SrCaMg6Cu2Au2 (P63/mmc, no. 194), (11-28) face; ML-BEEF-vdW, on RPBE's structures; E_ads(O) from BEEF-vdW -2.12 eV
PtBi (R-3m, no. 166), (0001) face; ML-BEEF-vdW, on RPBE's structures; E_ads(O) from BEEF-vdW 1.59 eV
Re2P (Pnma, no. 62), (102) face; ML-RPBE; RPBE-calculated hydrogen adsorption energy ΔE_H* -0.69 eV
Ti2NbPt (P4/mmm, no. 123), (001) face; an ML model of the study of adsorption in HSE06 (starting from r2SCAN's structures); HSE06 adsorption energy of H -1.00 eV
NbMo6S8 (P1, no. 1), (01-1) face; ML-RPBE; RPBE-calculated carbon adsorption energy ΔE_C* 2.85 eV
Bi2FeGaO6 (P21/c, no. 14), (001) face; an ML model of the study of adsorption in HSE06+D4 (starting from r2SCAN's structures); adsorption energy E_ads of OH calculated using HSE06 with the D4 dispersion correction 1.14 eV
Zr3C2Bi2 (R-3m, no. 166), (0001) face; an ML model of the study of adsorption in HSE06+D4 (starting from r2SCAN+rVV10's structures); adsorption energy E_ads of CO calculated using HSE06 with the D4 dispersion correction -0.11 eV
SmNi5Si (P4/mmm, no. 123), (110) face; ML-RPBE; RPBE-calculated hydrogen adsorption energy ΔE_H* -0.79 eV
Sc2Se3 (Fddd, no. 70), (010) face; an ML model of the study of adsorption in HSE06 (starting from r2SCAN's structures); CO adsorption energy (HSE06) -0.57 eV
Hf2AuC (P63/mmc, no. 194), (10-10) face; ML-DFT-r2SCAN; meta-GGA (r2SCAN) adsorption energy for *O -2.68 eV
PdTi8As4Te8 (Pmc21), (120) surface; an ML model of the study of adsorption in HSE06+D4 (starting from r2SCAN's structures); adsorption energy E_ads of OH calculated using HSE06 with the D4 dispersion correction -1.36 eV
Ti2Ga2N (Cm, no. 8), (11-2) face; ML-RPBE; energy of adsorption of OH (GGA-RPBE) -1.19 eV
Si3Al (Fm-3m, no. 225), (110) face; an ML model of the study of adsorption in HSE06 (starting from r2SCAN's structures); HSE06 adsorption energy of H -0.43 eV
ScPtZn3 (Pm-3m, no. 221), (110) face; ML-DFT-r2SCAN; CO adsorption energy using the regularized-restored SCAN (r²SCAN) functional -1.61 eV
C15 TaBe2, (111) face; ML-RPBE; RPBE-calculated nitrogen adsorption energy ΔE_N* -2.10 eV
Pd4ZnAl3 (R-3m, no. 166), (0001) face; an ML model of the study of adsorption in HSE06+D4 (starting from r2SCAN's structures); ΔE_ads of S (HSE06-D4) -1.23 eV